The following values are all machine-learning estimates of the named functional's results, rather than calculations or measurements. Some random noise has been added.

For Mn at an interstitial site attached to a monovacancy with four Mg substituted in its first shell in diamond-cubic Ge (Fd-3m), ML-estimated HSE06 gives the interstitial binding energy (relative to the existing neutral cluster and a distant neutral interstitial, positive if bound) as 2.50 eV.
The binding energy (positive if they attract) (between neutral defects) for the Ta–F complex (TaGe–FO) in rutile GeO$_2$, according to ML-estimated HSE06, is 0.63 eV.
This section concerns a complex of an indium dopant on a hafnium site and an antimony dopant on an oxygen site in zircon-type hafnium silicate, whose pairing energy (energy cost of separating the pair) for neutral defects in ML-estimated HSE06 is 2.9 eV.
For As on O's site next to interstitial Nb in MgO (Fm-3m), the ML-estimated HSE06 binding energy of the complex for neutral pair from neutral constituents (isolated defects minus complex) is 6.26 eV.
[ML-estimated r2SCAN+rVV10] The relaxed work of separation for the interface between Ag(001) and Ti-ended Ti2SC(0001) containing an amount of B equivalent to 0.55 ML (remark: this method has passed no lab check, and failed one on pairs that react) is about 2.5 J m-2.
The table lists the ML-estimated HSE06 interstitial detachment energy (cost of moving the added interstitial far from the cluster, all species neutral) for an interstitial B atom held at the dopant-decorated vacancy Bi3V in diamond-cubic germanium as about 2.5 eV.
According to ML-estimated HSE06, the E$_{b}$ (positive means attraction) for neutral defects for the complex formed by the Mn interstitial and a substitutional Ba impurity at the Ti site in rutile titanium dioxide equals 4.3 eV.
Q: What is the ML-estimated HSE06 E_bind for neutral defects (positive if bound) for the complex formed by Pd on the Hf site and a N interstitial defect (Pd_{Hf}–N_{i}) in HfO2 (Pca2_1, no. 29)? A: 2.66 eV.
The predicted pairing energy (isolated neutral defects minus neutral pair, positive if bound) for a single F adatom next to substitutional Cl on the S site in single-layer WS2, using ML-estimated HSE06, is 1.88 eV.
The ML-estimated r²SCAN number for the impurity-modified work of separation of La(111) deposited over an amount of B equivalent to 0.40 ML on CaF2(110) (remark: not checked against measurements) is 0.8 J m-2.
The table lists the ML-estimated r2SCAN+rVV10 relaxed work of adhesion for the In(101)/VSi-ended V3Si(001) junction incorporating a sheet density of 1.3e15 Cl atoms per cm² (remark: this method has passed no lab check, and failed one on pairs that react) as 1.3 J m-2.
We report the ML-estimated r²SCAN bulk-to-interface transfer energy (dopant energy at the best interface site minus that in the semiconductor) for Rh2Ge (Co2Si type) on SiGe(100) with an interstitial Zr atom at the interface (remark: an idealized interface) as -2.18 eV.
ML-estimated r2SCAN+rVV10 puts the interfacial work of separation (both surfaces relaxed, impurity retained by the one that binds it more strongly) for the In(101)-on-VN(001) interface carrying Mg at 1/2 monolayer coverage (remark: this method has passed no lab check, and failed one on pairs that react) at 1.3 J m-2.
Modelling B-ended ZrB2(0001) covered first with 11.5 O atoms per square nanometre and then with Na(110) (remark: this method has passed no lab check, and failed one on pairs that react) with ML-estimated r2SCAN+rVV10, one finds that the work of separation after relaxation is 2.3 J m-2.
Using ML-estimated HSE06, we find that the binding energy (positive if they attract) (between neutral defects) for Au on Sn's site next to Na on Sn's site in alpha-SnO (P4/nmm) is 0.4 eV.
Our ML-estimated r²SCAN estimate of the segregation energy per atom (most stable interface position minus a position inside the semiconductor) for an interstitial S atom where ErSi meets Ge(110) (remark: an idealized interface) is about -2.4 eV.
Note that the ML-estimated HSE06 binding energy (neutral defects, > 0 is attractive) for Si on P's site next to Ta on Ga's site in zinc-blende GaP (F-43m) is 1.9 eV.
